| Compound | Space group | Case | Theory | Remark | Result |
|---|---|---|---|---|---|
| CaAl₄CuAsPd₃ | P1 | neutral vacancy on the Al sublattice, Al-rich | ML-DFT-r2SCAN | - | defect formation energy 1.79 eV |
| WTcPd4 | Pmmm | (031) surface | ML-DFT-r2SCAN | - | work function 4.99 eV |
| TlGa(SO4)2 | P321 | - | ML-r²SCAN+U+rVV10 | - | estimated band gap 5.16 eV |
| C₁₀F₈S₂ | P2₁/c | - | ML-r²SCAN+rVV10 | - | hole mass 4.8 m_e |
| Sr₂₉La₂O₃₂ | Cmmm | - | ML-DFT-r2SCAN | - | estimated band gap 3.64 eV |
| film of fluorite-type NiSi₂(110) on rock-salt MgO(100), lattice match 2 | - | - | ML-r²SCAN+rVV10 | this method failed a lab check | work of separation 0.46 J/m² |
| WSiP₃ | P3̄m1 | - | ML-DFT-HSE06 | - | estimated band gap 1.10 eV |
| amorphous Zr₀.₉Ba₀.₁O₁.₉ on a Si substrate | - | - | ML-r²SCAN with hybrid band edges, after melting in r²SCAN | this method failed a lab check | electron barrier 1.26 eV |
| amorphous B₀.₅₂Si₀.₂₇Ge₀.₂₁O₁.₇₄ | - | - | ML-r²SCAN with HSE06's shift | a learned potential made the glass; this method failed a lab check | estimated Tauc gap 6.39 eV |
| InₓAl₁₋ₓSb (x = 0.1875)/In₀.₂₅Al₀.₇₅As₀.₅Sb₀.₅ interface on a (001) InP substrate | - | - | ML-HSE06+SOC | this method failed a lab check | electron barrier from the first layer into the second 0.14 eV |
| Sc₂Ni₂Hg | Cmmm | paired Hg-on-Sc and Sc-on-Hg antisites, charge: 0 | ML-DFT-r2SCAN | - | energy to exchange two nearby atoms 1.64 eV |
| amorphous Ge₁₈Se₁₉Si₃₂Te₃₁ | - | - | ML-r²SCAN+D3 | a learned potential made the glass | estimated gap without tail states 1.37 eV |